Estimated by a model fitted to DFT

Crystal & Theory & Remark & Separation work [J m⁻²] \\
\hline
Sr$_{3}$Sn$_{2}$O$_{7}$(100) (Cmcm) with an Ir$_{2}$P(110) (Fm$\bar{3}$m) overlayer & ML-predicted r²SCAN+rVV10 & this method failed a lab check: work of separation & 0.88 \\
Co$_{2}$AlSi$_{2}$(0001) (P$\bar{3}$m1) with a NdHg(110) (Pm$\bar{3}$m) overlayer & ML-predicted r²SCAN+rVV10 & - & 2.47 \\
Pnma ZrPtGe(100) on I4/mmm Hf3Te2(001) & ML-predicted r²SCAN+rVV10 & - & 1.59 \\
Im-3m W(110) on I-42d CuBSe2(101) & ML-predicted r²SCAN+rVV10 & this method failed a lab check: work of separation & 2.64 \\